Estimates from a network trained on simulations for materials that may not exist.

We ran ML-PBEsol on BaRa3S8Se4V4 in #1 and found that its shear modulus G is 14.3 GPa.